Neural-network predictions for possibly hypothetical materials.

AlAs0.3125P0.5Sb0.1875/In0.1875Al0.25Ga0.5625P interface on GaAs(001) by ML-HSE06+SOC (remark: this method failed a lab check) → VBM of AlAs0.3125P0.5Sb0.1875 relative to In0.1875Al0.25Ga0.5625P 0.14 eV
indium phosphide/InAs1−xPx (x = 0.375) interface on GaAs(110) by ML-HSE06+SOC (remark: this method failed a lab check) → VBM of InP relative to InAs0.625P0.375 -0.44 eV
InxAl1−xAs (x = 0.1875)/In0.625Al0.375As0.75Sb0.25 interface on GaSb(001) by ML-HSE06+SOC (remark: this method failed a lab check) → VBM of In0.1875Al0.8125As relative to In0.625Al0.375As0.75Sb0.25 -0.22 eV
In0.5625Al0.1875Ga0.25P/InP on GaAs(001) by ML-HSE06+SOC (remark: this method failed a lab check) → VBM of In0.5625Al0.1875Ga0.25P relative to InP -0.26 eV
InxGa1−xAs (x = 0.125)/In0.0625Al0.9375As0.9375P0.0625 interface on GaAs(110) by ML-HSE06+SOC (remark: this method failed a lab check) → VBM of In0.125Ga0.875As relative to In0.0625Al0.9375As0.9375P0.0625 0.60 eV
In0.0625Al0.125Ga0.8125As/Al0.25Ga0.75As0.5625Sb0.4375 interface on InP(001) by ML-HSE06+SOC (remark: this method failed a lab check) → VBM of In0.0625Al0.125Ga0.8125As relative to Al0.25Ga0.75As0.5625Sb0.4375 -0.16 eV
In0.0625Al0.5Ga0.4375As/ZnxMg1−xS (x = 0.1875) interface on ZnSe(001) by ML-HSE06+SOC (remark: this method failed a lab check) → VBM of In0.0625Al0.5Ga0.4375As relative to Zn0.1875Mg0.8125S 2.21 eV
Si0.75Ge0.25/AlP on InP(001) by ML-HSE06+SOC (remark: this method failed a lab check) → VBM of Si0.75Ge0.25 relative to AlP 0.79 eV